Machine-learning estimates, not calculations

crystal  symmetry  system  method  remark  result
β-Si3N4  -  substitutional niobium on the silicon sublattice beside a carbon atom occupying a silicon site  surrogate HSE06  shallow levels aren't counted  thermodynamic -3/-4 level above the valence band 5.69 eV
hexagonal La2O3  -  P atom occupying an O site next to a Na atom at an interstitial site  ML-HSE06  shallow levels aren't counted  0/-2 charge-state transition energy above the VBM 5.16 eV
Hf0.5Zr0.5O2 in hafnia's polar orthorhombic form, with Hf and Zr in alternate (001) planes  -  La on Zr's site next to interstitial Hf  surrogate HSE06  shallow levels aren't counted  transition level above valence band (0/-1) 4.67 eV
2H-WS2  P63/mmc  Mg_W-O_i complex  estimated HSE06  shallow levels aren't counted  transition level above valence band (-2/-3) 1.19 eV
wurtzite AlN  -  Zn_Al-Cr_i pair  surrogate HSE06  shallow levels aren't counted  +2/+1 level relative to the VBM 0.94 eV
polar orthorhombic HfO2  -  nearest-neighbour configuration of a vacancy on the O sublattice and the Mo-on-Hf substitution  ML-HSE06  shallow levels aren't counted  transition level above valence band (0/-1) 4.38 eV
wurtzite GaN  -  Zr substituting for Ga beside substitutional Cl on the N sublattice  ML-HSE06  shallow levels aren't counted  +3/+1 level relative to the VBM 2.4 eV
BN  F-43m  complex of Ba at a B site and Hf on the B site  surrogate HSE06  shallow levels aren't counted  ε(+1/0) − E_V 1.79 eV
low quartz (SiO2)  -  Nb on Si's site next to interstitial C  ML-HSE06  shallow levels aren't counted  (0/-1) level measured from the valence band maximum 4.44 eV
rhombohedral perovskite LaAlO3  -  P-on-O substitution with the Lu_Al substitutional defect as its nearest neighbour  surrogate HSE06  shallow levels aren't counted  ε(+7/+5) above the valence band maximum 0.8 eV
zinc-blende GaAs  -  Na_Ga-N_i pair  ML-estimated HSE06  shallow levels aren't counted  E(-1/-2) − E_VBM 1.08 eV
cubic CeO2  -  complex of Re at a Ce site and interstitial Co  ML-estimated HSE06  shallow levels aren't counted  position of the +1/0 level above the VBM 2.82 eV